# Approximate values from a learned model for possibly hypothetical materials (not first-principles results)

HfTi2Co9Si15PbN2 in P63/mmc
functional: ML-r2SCAN
elastic shear modulus: 106 GPa

aluminum titanium oxide Al2TiO5 in Cmcm
functional: ML-r²SCAN+U
electron effective mass: 2.9 m₀